Estimates, from a fitted model

Table. ML-estimated energy of formation [eV/atom].
H2GeCO3SF3 (P21/c), -1.45
strontium hexafluorogermanate, -3.33
In0.045Ag0.65Bi0.405I2, -0.37
InGe0.1Co0.9, -0.06
Fe$_{2}$SiO$_{5}$, -2.21
CdIr2, 0.11
AgRh$_{4}$F$_{13}$, -1.67
CaMn$_{2}$O$_{5}$, -2.33